Calculated results with some random noise added

Task: estimate the approximate DFT (r2SCAN) result for the S–vacancy pair moving on the N sublattice in zinc blende boron nitride (q = +2).
Answer: migration barrier for 3D percolation 7.82 eV

Task: estimate the approximate DFT (r2SCAN) result for the Hf–vacancy pair moving on the Y sublattice in bixbyite yttrium oxide (q = -2).
Answer: migration barrier for 3D percolation 3.97 eV

Q: What does approximate DFT (r2SCAN) give for Au hopping between interstitial positions in zircon-type hafnium silicate (q = -1)?
A: The [0 0 1] migration barrier is 0.46 eV.

Task: estimate the approximate DFT (r2SCAN) result for Au migration by the interstitial mechanism in GeO2 in P42/mnm (rutile, charge +1).
Answer: [0 0 1] migration barrier 0.3 eV